Every entry in this file is a machine-learned estimate of what the listed functional would return, not a calculated or measured result. Some random noise has been added.

We report the ML-predicted r2SCAN+rVV10 relaxed interfacial work of separation for the Ga(010)/rutile-type TiO2(110) interface with an amount of C equivalent to 0.44 ML (remark: this method failed a lab check: a work of adhesion's change between two substrates) as 1.1 J/m².
System: As at a site normally held by Ge at the interface between Hf5Ge3 (Mn5Si3 type) and Ge(111) (remark: an idealized interface); functional: ML-predicted r2SCAN; segregation energy: -1.41 eV.
The ML-predicted HSE06 number for the pair binding energy of the first-neighbour pair formed by a substitutional Zn atom and Cd occupying one Si site in silicon (remark: all defects neutral) is 0.65 eV.
In the case of the nearest-neighbour pair of Nb at a site normally held by Sc and the H-on-O substitution in Sc2O3 (remark: all defects neutral), the defect-pair binding energy from ML-predicted HSE06 is 1.59 eV.
For the 1NN complex of an interstitial Ru atom with Sb at a site normally held by Ge in SiGe, ordered as zinc blende (the real alloy is random), the pairing energy (isolated neutral defects minus neutral pair, positive if bound) at the ML-predicted HSE06 level of theory is about 0.6 eV.
ML-predicted r2SCAN work of adhesion (energy per area to part the interface into relaxed surfaces, leaving the impurity where the energy is lower) for Os(0001) on NiGe(111) (MnP structure) with 3.3e14 atoms/cm² of Cl between them (remark: not checked against measurements): 0.9 J/m².
In the case of monoclinic HfO2 with Ti at a site normally held by Hf sitting right next to Fe at a site normally held by Hf, the binding energy (drop in energy from two distant neutral defects to one neutral pair) from ML-predicted HSE06 is 0.8 eV.
For the relaxed work of separation of the AgMg(110)-on-GaN(10-10) (wurtzite structure) interface carrying 13.2 atoms of S per square nanometre (remark: this method failed its lab check), ML-predicted r2SCAN+rVV10 yields 0.50 J/m2.
We consider a single Cu atom replacing Ge paired with Ba substituting for Ge at nearest-neighbour distance in Ge, for which the ML-predicted HSE06 pair dissociation energy (energy needed to split the neutral pair into isolated neutral defects) is about 1.7 eV.
For a film of W(110) on HfC(001) (rock salt structure) with 2.3e14 H atoms per square centimetre at the interface (remark: not checked against measurements), the relaxed interfacial work of separation at the ML-predicted r2SCAN level of theory is 2.8 J/m2.
Density functional theory with ML-predicted HSE06 puts the neutral-pair binding energy for a complex of the V_N defect and an extra Co atom between lattice sites at nearest-neighbour separation in GaN at 3.2 eV.
